Surrogate-model predictions

{"formula": "PrHg(110) (Pm-3m)/Ru5Si3(010) (Pbam) interface", "xc": "ML-estimated r2SCAN+rVV10", "work of separation per unit area [J m-2]": 3.4}
{"formula": "R-3c Ga2O3(0001) on P-3m1 MgBe2N2(0001)", "xc": "ML-estimated r2SCAN+rVV10", "work of separation per unit area [J m-2]": 2.6}
{"formula": "TaNi2(001) (I4/mmm)/ZrIr3(110) (Pm-3m) interface", "xc": "ML-estimated r2SCAN+rVV10", "work of separation per unit area [J m-2]": 5.1}
{"formula": "R-3m Ba3As2O8(01-12) on Pnna BiTaO4(010)", "xc": "ML-estimated r2SCAN+rVV10", "work of separation per unit area [J m-2]": 0.8}
{"formula": "Ag(110) (Fm-3m)/Pb3O4(110) (Pbam) interface", "xc": "ML-estimated r2SCAN+rVV10", "remark": "this method failed a lab check: work of separation", "work of separation per unit area [J m-2]": 0.9}
{"formula": "TaGe2(10-10) (P6_222)/YGe3(010) (Cmcm) interface", "xc": "ML-estimated r2SCAN+rVV10", "work of separation per unit area [J m-2]": 2.5}
{"formula": "Hf2S(0001) (P6_3/mmc)/BaTiO3(100) (P4mm) interface", "xc": "ML-estimated r2SCAN+rVV10", "remark": "this method failed a lab check: work of separation", "work of separation per unit area [J m-2]": 3.3}
{"formula": "Al(111)–Nb2C(01−11) (anti-CdI2 structure) interface", "xc": "ML-estimated r2SCAN+rVV10", "remark": "this method has passed no lab check, and failed one on pairs that react", "interface separation energy [J m-2]": 3.1}
{"formula": "Ta5N6(0001) (P6_3/mcm)/YPt2(111) (Fd-3m) interface", "xc": "ML-estimated r2SCAN+rVV10", "work of separation per unit area [J m-2]": 4.2}
{"formula": "Pbam Ru5Si3(010) on Im-3m Fe(110)", "xc": "ML-estimated r2SCAN+rVV10", "work of separation per unit area [J m-2]": 4.3}
{"formula": "W2C(010) (Pbcn)/TbHg(111) (Pm-3m) interface", "xc": "ML-estimated r2SCAN+rVV10", "work of separation per unit area [J m-2]": 3.9}
{"formula": "Pt2Si(101) (I4/mmm)/YNi2(100) (Fd-3m) interface", "xc": "ML-estimated r2SCAN+rVV10", "work of separation per unit area [J m-2]": 3.2}
{"formula": "Co2B(101) (I4/mcm)/Ca3Ti2O7(100) (Cmc2_1) interface", "xc": "ML-estimated r2SCAN+rVV10", "remark": "this method failed a lab check: work of separation", "work of separation per unit area [J m-2]": 1.1}
{"formula": "TiAlN2(001) (P4/mmm) [rock salt (100)]/V2GaC(0001) (P6_3/mmc) interface", "xc": "ML-estimated r2SCAN+rVV10", "work of separation per unit area [J m-2]": 3.4}
{"formula": "V2O5(001) (P2_1/m)/KBr(110) (Fm-3m) interface", "xc": "ML-estimated r2SCAN+rVV10", "work of separation per unit area [J m-2]": 0.3}
{"formula": "Au(111)–Ti5Si3(10−10) (Mn5Si3 structure) interface", "xc": "ML-estimated r2SCAN+rVV10", "remark": "this method has passed no lab check, and failed one on pairs that react", "interface separation energy [J m-2]": 3}
{"formula": "Li3P(10-10) (P6_3/mmc)/GeS(100) (Pnma) interface", "xc": "ML-estimated r2SCAN+rVV10", "work of separation per unit area [J m-2]": 0.5}
{"formula": "Th(100) (Fm-3m)/Mo3Si(111) (Pm-3n) interface", "xc": "ML-estimated r2SCAN+rVV10", "work of separation per unit area [J m-2]": 3.6}
{"formula": "YGe3(010) (Cmcm)/Al2O3(100) (C2/m) interface", "xc": "ML-estimated r2SCAN+rVV10", "remark": "this method failed a lab check: work of separation", "work of separation per unit area [J m-2]": 0.9}
{"formula": "P-6m2 TaN(10-10) on Fm-3m Li2S(110)", "xc": "ML-estimated r2SCAN+rVV10", "remark": "this method failed a lab check: work of separation", "work of separation per unit area [J m-2]": 0.7}
{"formula": "Nb3Al2C(110) (P4_132)/KH(110) (Fm-3m) interface", "xc": "ML-estimated r2SCAN+rVV10", "remark": "this method failed a lab check: work of separation", "work of separation per unit area [J m-2]": 1.2}
{"formula": "NiCl2(0001) (R-3m)/BaCu2O2(001) (I4_1/amd) interface", "xc": "ML-estimated r2SCAN+rVV10", "work of separation per unit area [J m-2]": 0.4}
{"formula": "Fd-3m YNi2(100) on Fm-3m YSe(100)", "xc": "ML-estimated r2SCAN+rVV10", "work of separation per unit area [J m-2]": 1.7}
{"formula": "Co(0001)–B2O3(01−11) (trigonal boria structure) interface", "xc": "ML-estimated r2SCAN+rVV10", "remark": "this method failed a lab check: a work of adhesion's change between two substrates", "interface separation energy [J m-2]": 0.6}
{"formula": "NbN(10-10) (P-6m2)/CaAg(111) (Cmcm) interface", "xc": "ML-estimated r2SCAN+rVV10", "work of separation per unit area [J m-2]": 2.1}
{"formula": "Ta2N(0001) (P-31m)/Nb2AlC(0001) (P6_3/mmc) interface", "xc": "ML-estimated r2SCAN+rVV10", "work of separation per unit area [J m-2]": 6}
{"formula": "La(001)–Al-terminated Ti3AlC2(0001) (312 MAX structure) interface", "xc": "ML-estimated r2SCAN+rVV10", "remark": "this method has passed no lab check, and failed one on pairs that react", "interface separation energy [J m-2]": 2.2}
{"formula": "HfB2(10-11) (P6/mmm)/YZn(111) (Pm-3m) interface", "xc": "ML-estimated r2SCAN+rVV10", "work of separation per unit area [J m-2]": 3.2}
{"formula": "SrMg(100) (Pm-3m)/WN(0001) (P-6m2) interface", "xc": "ML-estimated r2SCAN+rVV10", "work of separation per unit area [J m-2]": 3.9}